Surrogate-model predictions for materials that may not exist (not first-principles results).

## Pr₂SiO₄Te in Pbcm, orthorhombic, (210) slab
ML-r²SCAN+rVV10 results
specific surface energy: 0.97 J m-2

## RuCuAl in Cmmm, (110) surface
ML-r2SCAN results
specific surface energy: 2.23 J m-2

## Ca₅In₉Pd₁₆Au₂ in P-42m, tetragonal, (101) slab
ML-r2SCAN results
specific surface energy: 1.04 J m-2

## LaRh₂Al₂ in I4/mmm, tetragonal, (001) slab
ML-PBEsol results
specific surface energy: 1.38 J m-2

## NbRuB4 in Pmma, (010) surface
ML-r2SCAN results
specific surface energy: 3.00 J m-2

## NaAlHf2N4 in P3m1, (11-20) surface
ML-r2SCAN results
specific surface energy: 1.82 J m-2

## ZnIn₃SnTe₂ in P2₁/c, monoclinic, (100) slab
ML-r2SCAN results
specific surface energy: 0.27 J m-2

## strontium molybdate in I4₁/a, tetragonal, (114) slab
ML-r2SCAN results
specific surface energy: 0.61 J m-2